Surrogate-model predictions

alpha-Al2O3 (space group R-3c), Sn on Al's site next to Sr on Al's site | estimated HSE06 hybrid DFT (remark: shallow levels aren't counted) | transition level ε(2−/0) measured down from the CBM 1.93 eV
monoclinic HfO2 (space group P21/c), Nb on Hf's site next to interstitial Mn | ML-HSE06 hybrid DFT (remark: shallow levels aren't counted) | transition level ε(2−/−) measured down from the CBM 0.86 eV
β-Si3N4 (space group P63/m), Mn on Si's site next to interstitial H | ML-HSE06 hybrid DFT (remark: shallow levels aren't counted) | transition level ε(3−/−) measured down from the CBM 1.01 eV